{"formula": "a-Ge–P–Te (23 at.% Ge, 32 at.% P and 45 at.% Te)", "xc": "ML-r2SCAN+rVV10", "remark": "a learned potential made the glass", "Young's modulus E [GPa]": 25.4}
{"formula": "Fe–Ta–B metallic glass (79 at.% Fe, 6 at.% Ta and 15 at.% B)", "xc": "ML-r²SCAN", "remark": "a learned potential made the glass; the modulus is about 15% above a fully relaxed glass's", "Young's modulus E [GPa]": 164}
{"formula": "a-GaLiInOx (Ga:Li:In = 36:33:31)", "xc": "ML-r2SCAN+rVV10", "remark": "a learned potential made the glass", "Young's modulus E [GPa]": 98}
{"formula": "amorphous B39Pb33Si28 oxide", "xc": "ML-r2SCAN+rVV10", "remark": "a learned potential made the glass", "Young's modulus E [GPa]": 38.3}
{"formula": "a-SiAlOx (Si:Al = 50:50)", "xc": "ML-r2SCAN+rVV10", "remark": "a learned potential made the glass", "Young's modulus E [GPa]": 92}
{"formula": "amorphous hafnium titanium germanium oxide (Ti/(Hf+Ti+Ge) = 0.19, Ge/(Hf+Ti+Ge) = 0.16)", "xc": "ML-r2SCAN+rVV10", "remark": "a learned potential made the glass", "Young's modulus E [GPa]": 130}
{"formula": "a-P–Se–S (33 at.% P, 9 at.% Se and 58 at.% S)", "xc": "ML-r2SCAN+rVV10", "remark": "a learned potential made the glass", "Young's modulus E [GPa]": 12.8}
{"formula": "a-Zn-Al-O-N (cation ratio Zn:Al = 51:49, N/(N+O) = 0.46)", "xc": "ML-r2SCAN+rVV10", "remark": "a learned potential made the glass", "Young's modulus E [GPa]": 136}
{"formula": "amorphous Sr75N25 at 2.589 g/cm³", "xc": "ML-r2SCAN+rVV10", "remark": "a learned potential made the glass", "Young's modulus E [GPa]": 39.2}
{"formula": "a-Ge–Te–Se (38 at.% Ge, 29 at.% Te and 33 at.% Se)", "xc": "ML-r2SCAN+rVV10", "remark": "a learned potential made the glass", "Young's modulus E [GPa]": 21.7}
{"formula": "a-PbSnGaMgOx (Pb:Sn:Ga:Mg = 77:18:3:2)", "xc": "ML-r2SCAN+rVV10", "remark": "a learned potential made the glass", "Young's modulus E [GPa]": 36.5}
{"formula": "amorphous Ta82Al12Ni6", "xc": "ML-r²SCAN", "remark": "a learned potential made the glass; the modulus is about 15% above a fully relaxed glass's", "Young's modulus E [GPa]": 147}
{"formula": "Ni–Ta–Zr metallic glass (76 at.% Ni, 16 at.% Ta and 8 at.% Zr)", "xc": "ML-r²SCAN", "remark": "a learned potential made the glass; the modulus is about 15% above a fully relaxed glass's", "Young's modulus E [GPa]": 133}
{"formula": "amorphous Sb20Se56S24", "xc": "ML-r2SCAN+rVV10", "remark": "a learned potential made the glass", "Young's modulus E [GPa]": 15.5}
{"formula": "a-W-Ba-O-N (cation ratio W:Ba = 57:43, N/(N+O) = 0.5)", "xc": "ML-r2SCAN+rVV10", "remark": "a learned potential made the glass", "Young's modulus E [GPa]": 52.2}
{"formula": "amorphous Sb72In28 oxide", "xc": "ML-r2SCAN+rVV10", "remark": "a learned potential made the glass", "Young's modulus E [GPa]": 94}
{"formula": "a-TiHfPOx (Ti:Hf:P = 60:23:17)", "xc": "ML-r2SCAN+rVV10", "remark": "a learned potential made the glass", "Young's modulus E [GPa]": 106}
{"formula": "a-Ge–Te–Se–S (55 at.% Ge, 12 at.% Te, 17 at.% Se and 16 at.% S)", "xc": "ML-r2SCAN+rVV10", "remark": "a learned potential made the glass", "Young's modulus E [GPa]": 36.5}
{"formula": "a-Si0.267B0.733:H (10 at.% H, 2.212 g/cm3)", "xc": "ML-r2SCAN+rVV10", "remark": "a learned potential made the glass", "Young's modulus E [GPa]": 182}
{"formula": "amorphous Sc47Ge44Hf9 oxide", "xc": "ML-r2SCAN+rVV10", "remark": "a learned potential made the glass", "Young's modulus E [GPa]": 106}
{"formula": "a-Si-La-O-N (cation ratio Si:La = 80:20, N/(N+O) = 0.79)", "xc": "ML-r2SCAN+rVV10", "remark": "a learned potential made the glass", "Young's modulus E [GPa]": 163}
{"formula": "a-Si-Zr-B-O-N (cation ratio Si:Zr:B = 73:18:9, N/(N+O) = 0.5)", "xc": "ML-r2SCAN+rVV10", "remark": "a learned potential made the glass", "Young's modulus E [GPa]": 138}
{"formula": "amorphous hafnium zirconium titanium oxide (Zr/(Hf+Zr+Ti) = 0.35, Ti/(Hf+Zr+Ti) = 0.14)", "xc": "ML-r2SCAN+rVV10", "remark": "a learned potential made the glass", "Young's modulus E [GPa]": 142}
{"formula": "a-HfLaSiZrOx (Hf:La:Si:Zr = 58:17:15:10)", "xc": "ML-r2SCAN+rVV10", "remark": "a learned potential made the glass", "Young's modulus E [GPa]": 118}
{"formula": "a-Ge–As–Te–S (25 at.% Ge, 27 at.% As, 11 at.% Te and 37 at.% S)", "xc": "ML-r2SCAN+rVV10", "remark": "a learned potential made the glass", "Young's modulus E [GPa]": 23.0}
{"formula": "Ni–Ta–Sr metallic glass (52 at.% Ni, 29 at.% Ta and 19 at.% Sr)", "xc": "ML-r²SCAN", "remark": "a learned potential made the glass; the modulus is about 15% above a fully relaxed glass's", "Young's modulus E [GPa]": 60}
{"formula": "a-Si–Te–Se (3 at.% Si, 85 at.% Te and 12 at.% Se)", "xc": "ML-r2SCAN+rVV10", "remark": "a learned potential made the glass", "Young's modulus E [GPa]": 18.2}
{"formula": "a-Zr-Al-Si-Hf-O-N (cation ratio Zr:Al:Si:Hf = 52:24:19:5, N/(N+O) = 0.51)", "xc": "ML-r2SCAN+rVV10", "remark": "a learned potential made the glass", "Young's modulus E [GPa]": 155}
{"formula": "W–Zr–Y metallic glass (38 at.% W, 33 at.% Zr and 29 at.% Y)", "xc": "ML-r²SCAN", "remark": "a learned potential made the glass; the modulus is about 15% above a fully relaxed glass's", "Young's modulus E [GPa]": 70}
{"formula": "a-Ge–Sb–S (38 at.% Ge, 23 at.% Sb and 39 at.% S)", "xc": "ML-r2SCAN+rVV10", "remark": "a learned potential made the glass", "Young's modulus E [GPa]": 34.8}
{"formula": "Co–Fe–Nb–P metallic glass (48 at.% Co, 26 at.% Fe, 14 at.% Nb and 12 at.% P)", "xc": "ML-r²SCAN", "remark": "a learned potential made the glass; the modulus is about 15% above a fully relaxed glass's", "Young's modulus E [GPa]": 160}
{"formula": "a-SnGaInSiOx (Sn:Ga:In:Si = 39:28:20:13)", "xc": "ML-r2SCAN+rVV10", "remark": "a learned potential made the glass", "Young's modulus E [GPa]": 113}